Be3Ti on amorphous HfO2 with 4.5 O/nm² between them by ML-r2SCAN (remark: a learned potential made the glass; this method failed a lab check) => effective work function 3.68 eV
MoTi electrode on amorphous Al2O3 by ML-r2SCAN (remark: a learned potential made the glass; this method failed a lab check) => effective work function 3.83 eV
Re3Be electrode on amorphous HfSiO4 by ML-r2SCAN (remark: a learned potential made the glass; this method failed a lab check) => effective work function 4.27 eV
crystalline MoWC2 electrode on amorphous Al2O3 by ML-r2SCAN (remark: a learned potential made the glass; this method failed a lab check) => effective work function 4.19 eV